(101) Pd8Cr surface (No. 139) / ML-r2SCAN meta-GGA / work function Φ 4.71 eV
CoBa3O6 (No. 148) / ML-r2SCAN meta-GGA (remark: without LO-TO splitting) / ω_max(Γ) 633 cm^-1
InP/Al0.75Ga0.25As0.1875Sb0.8125 on In0.8125Al0.1875P(001) / ML-HSE06 + SOC (remark: this method failed a lab check) / conduction-band edge of the second layer above that of the first layer 0.51 eV
Nb4Rh17Se4 (Amm2) / ML-r2SCAN meta-GGA / estimated bandgap energy 0.00 eV
Ti2HfO6 (No. 166) / ML-HSE06 hybrid DFT / ε_inf 5.18
Sr (001) on a wolframite-type InTaO4 (010) substrate / ML-r²SCAN+rVV10 (remark: this method failed a lab check) / separation work 1.97 J/m^2
Sr2HfNi4SeO10 (P21) / ML-r²SCAN+U / effective mass (holes) 8.4 m0
Be4LiP3 (No. 8) / ML-r2SCAN meta-GGA / estimated bandgap energy 1.08 eV
(11-20) SnGe3Te4 surface (No. 160) / an ML model of the study of adsorption in HSE06 (starting from r²SCAN's structures) / HSE06 adsorption energy of H 0.82 eV
Ni (111) on a thortveitite-type Sc2Si2O7 (110) substrate / ML-r²SCAN+rVV10 with HSE06 band edges / n-type Schottky barrier height 2.07 eV
DyAgS2 (P-421m) / ML-r²SCAN and r²SCAN+rVV10 / total (electronic + ionic) dielectric constant 15.8
In(101) on CaWO4(001) (scheelite structure) / ML-r²SCAN+rVV10 with HSE06 band edges / n-type Schottky barrier height 0.92 eV
R-3m Sb2Te3 (0001)/Pbam PbZrO3 (001) / ML-r²SCAN+rVV10 (remark: this method failed a lab check) / ideal work of separation (W_sep) 0.40 J/m^2
Pt2Cr (No. 139) / ML-r2SCAN meta-GGA / E_form -0.37 eV/atom
GaZnBaF7 (No. 14), O(F) defect, growth conditions most conducive to defect formation / ML-r²SCAN with HSE06 band edges (remark: further charges may be stable) / defect formation enthalpy with the Fermi energy at midgap 1.37 eV
Os(0001) on TiO2-ended BaTiO3(001) (cubic perovskite structure) / ML-r²SCAN+rVV10 (remark: this method failed a lab check) / separation work 2.04 J/m^2